Estimates, from a fitted model

Table. ML-estimated forbidden gap [eV].
SnAg2EuS4: 1.9
Dy0.57Y0.43MnO3: 1.3
GaSc3O6: 5.7
Na2.48Ca0.52CdSb2: 0.77
Mo2Sr3N6: 1.7
Y2CrBiS6: 0.9
Pb0.25Ge0.75Te0.55Se0.35S0.1: 0.67
Zn0.95Mn0.05Te: 2.3